Estimates for ideal, clean interfaces

Formula & Functional & Remark & W$_{sep}$ [J m⁻²] \\
\hline
Pm$\bar{3}$m YZn(110)/R$\bar{3}$c GaF$_{3}$(10$\bar{1}$4) junction & ML-predicted r2SCAN+rVV10 & this method failed a lab check: work of separation & 3 \\
R$\bar{3}$m HgIn(01$\bar{1}$2)/I4/mcm Pt$_{3}$Ge(101) junction & ML-predicted r2SCAN+rVV10 & - & 2.2 \\
P6/mmm ZrB$_{2}$(0001)/P6$_{3}$/mmc Zr(0001) junction & ML-predicted r2SCAN+rVV10 & - & 8 \\
I$\bar{4}$ ZnIn$_{2}$Te$_{4}$(100)/F$\bar{4}$3m NbFeSb(110) junction & ML-predicted r2SCAN+rVV10 & - & 1.6 \\
Fd$\bar{3}$m Bi$_{2}$Ru$_{2}$O$_{7}$(111)/Pnnm Zr$_{2}$Se(010) junction & ML-predicted r2SCAN+rVV10 & - & 3.6 \\
C2/m Ni$_{3}$Sn$_{4}$(100)/I4$_{1}$/a CaMoO$_{4}$(101) junction & ML-predicted r2SCAN+rVV10 & this method failed a lab check: work of separation & 1 \\
Pm$\bar{3}$m PrMg(110)/I4/mmm MoSi$_{2}$(001) junction & ML-predicted r2SCAN+rVV10 & - & 3.1 \\
Pm$\bar{3}$m LaPd$_{3}$(100)/I4/m Ti$_{4}$O$_{5}$(001) junction & ML-predicted r2SCAN+rVV10 & - & 2.5 \\
Pm$\bar{3}$m PaIr$_{3}$(111)/P6$_{3}$/mmc Ti$_{2}$InN(0001) junction & ML-predicted r2SCAN+rVV10 & - & 5.1 \\
Pbam Ti$_{9}$Se$_{2}$(010)/Pm$\bar{3}$m NiAl(110) junction & ML-predicted r2SCAN+rVV10 & - & 2.4 \\
P2$_{1}$/c MoO$_{2}$(100)/P$\bar{6}$m2 MoP(0001) junction & ML-predicted r2SCAN+rVV10 & - & 3.1 \\
P3$_{1}$21 IrGe$_{4}$(10$\bar{1}$1)/I4/mmm In(101) junction & ML-predicted r2SCAN+rVV10 & - & 1.3 \\
R-3m BaTiF6(11-20) on P-4m2 AlInP2(100) [zincblende (110)] & ML-predicted r2SCAN+rVV10 & - & 0.5 \\
La(001)/FeB-type TiSi(001) interface & ML-predicted r2SCAN+rVV10 & this method has passed no lab check, and failed one on pairs that react & 2.3 \\
Pnnm CaCl$_{2}$(100)/I4/mmm Ba$_{2}$SnO$_{4}$(001) junction & ML-predicted r2SCAN+rVV10 & - & 0.2 \\
P6$_{3}$/mmc Cr$_{2}$AlC(0001)/P6$_{3}$/mmc WSe$_{2}$(0001) junction & ML-predicted r2SCAN+rVV10 & this method failed a lab check: work of separation & 1.5 \\
Cmcm Hf$_{3}$AlN(001)/Pbam Y$_{4}$C$_{5}$(010) junction & ML-predicted r2SCAN+rVV10 & - & 3.5 \\
R3m Ga$_{3}$PO$_{7}$(11$\bar{2}$0)/Pnma SrIn$_{2}$O$_{4}$(001) junction & ML-predicted r2SCAN+rVV10 & - & 2.3 \\
Pnma Cr3C(011) on Pca21 HfO2(100) & ML-predicted r2SCAN+rVV10 & this method failed a lab check: work of separation & 2.7 \\
P6$_{3}$/mmc InGaO$_{3}$(0001)/P$\bar{3}$m1 Pr$_{2}$O$_{3}$(0001) junction & ML-predicted r2SCAN+rVV10 & - & 1.4 \\
F$\bar{4}$3m CdS(100)/Fm$\bar{3}$m Mg$_{2}$Sn(111) junction & ML-predicted r2SCAN+rVV10 & - & 1.3 \\
I4$_{1}$/a SrZnF$_{4}$(112)/I$\bar{4}$2m Ag$_{2}$BaGeS$_{4}$(100) junction & ML-predicted r2SCAN+rVV10 & - & 0.7 \\
C2/m NbAs$_{2}$(20$\bar{1}$)/R$\bar{3}$m As(0001) junction & ML-predicted r2SCAN+rVV10 & - & 0.6 \\
Pm$\bar{3}$m RuAl(110)/R$\bar{3}$m BaNiF$_{6}$(11$\bar{2}$0) junction & ML-predicted r2SCAN+rVV10 & this method failed a lab check: work of separation & 2.2 \\